ML estimates.

Calculations on a neutral V_N center in triclinic C₂₆H₃₈Ge₂N₄ [#2] (nitrogen-rich environment) with ML-DFT-r2SCAN yield a formation energy of 1.54 eV. Calculations on a neutral V_Al center in tetragonal Al₅Zr₄ [#87] (aluminum-rich environment) with ML-DFT-r2SCAN yield a formation energy of 2.31 eV. Calculations on a neutral V_Zn center in cubic ZnAgCuMg [#216] (zinc-rich environment) with ML-DFT-r2SCAN yield a formation energy of 0.70 eV. Calculations on a neutral V_B center in tetragonal Ni₂Nb₄PrB₂C₆ [#139] (boron-rich environment) with ML-DFT-r2SCAN yield a formation energy of 2.04 eV. With ML-r2SCAN+U, we obtain for a neutral V_O center in tetragonal NbMnO₄ [#119] (oxygen-rich environment) a formation energy of 2.78 eV. With ML-r2SCAN+rVV10, we obtain for a neutral Sn vacancy in Ba3Sn2 [P43212] (Sn-rich) a formation energy of 2.40 eV. With ML-DFT-r2SCAN, we obtain for a neutral Ru vacancy in RuCu [P4/mmm] (Ru-rich) a formation energy of 1.22 eV. Calculations on a neutral V_N center in tetragonal Ge₁₂Mo₄N₁₅ [#123] (nitrogen-rich environment) with ML-DFT-r2SCAN yield a formation energy of 0.36 eV. With ML-r2SCAN+rVV10, we obtain for a neutral Sb vacancy in CaSb2S4 [R-3m] (Sb-rich) a formation energy of 2.00 eV. With ML-DFT-r2SCAN, we obtain for a neutral Ni vacancy in WNiRh [Ama2] (Ni-rich) a formation energy of 2.03 eV. Calculations on a neutral V_Ni center in orthorhombic Al₈Ni₂HoSi₂ [#63] (nickel-rich environment) with ML-DFT-r2SCAN yield a formation energy of 2.48 eV. Calculations on a neutral O vacancy in CaNb2O4 [Cmm2] (O-rich) with ML-DFT-HSE06 yield a formation energy of 5.47 eV. With ML-DFT-r2SCAN, we obtain for a neutral V_Nb center in trigonal IrMn₈Nb₃ [#156] (niobium-rich environment) a formation energy of 2.93 eV. With ML-DFT-r2SCAN, we obtain for a neutral V_N center in cubic WN [#221] (nitrogen-rich environment) a formation energy of 2.85 eV. With ML-r2SCAN+rVV10, we obtain for a neutral V_Se center in spinel Al₂CdSe₄ (selenium-rich environment) a formation energy of 2.99 eV. Calculations on a neutral O vacancy in TaSbO5 [Cc] (O-rich) with ML-DFT-PBEsol yield a formation energy of 2.50 eV. With ML-DFT-r2SCAN, we obtain for a neutral N vacancy in Sc5WN6 [C2/m] (N-rich) a formation energy of 3.58 eV. Calculations on a neutral V_Se center in cubic Hg₂Zn₇Se₈S [#216] (selenium-rich environment) with ML-DFT-r2SCAN yield a formation energy of 2.05 eV. With ML-r2SCAN+rVV10, we obtain for a neutral V_As center in monoclinic Sb₂AsN₂ [#12] (arsenic-rich environment) a formation energy of 1.33 eV. With ML-DFT-r2SCAN, we obtain for a neutral V_N center in monoclinic InNp₂Mg₃Li₁₀N₁₁ [#5] (nitrogen-rich environment) a formation energy of 0.83 eV. With ML-DFT-r2SCAN, we obtain for a neutral La vacancy in La7Al3 [P63mc] (La-rich) a formation energy of 1.33 eV. Calculations on a neutral V_O center in cubic Cr₂Ga₃La₃O₁₂ [#230] (oxygen-rich environment) with ML-r2SCAN+U yield a formation energy of 5.08 eV. Calculations on a neutral V_Ga center in tetragonal Ga₁₂CoPr₂ [#125] (gallium-rich environment) with ML-DFT-r2SCAN yield a formation energy of 0.74 eV. Calculations on a neutral V_O center in rhombohedral NiHg₂TeO₆ [#148] (oxygen-rich environment) with ML-DFT-r2SCAN yield a formation energy of 2.30 eV.